Machine-learning estimates, not calculations

crystal  system  method  remark  result
diamond-cubic Ge  nearest-neighbour pair of Pt on the Ge sublattice and P substituting for Ge  ML-predicted HSE06  shallow levels aren't counted  ε(+1/0) referenced to the valence band edge 0.25 eV
alpha-quartz SiO2  complex of an As_O substitution and an extra, interstitial Li atom  surrogate HSE06  shallow levels aren't counted  location of ε(0/-2) above the valence band edge 7.32 eV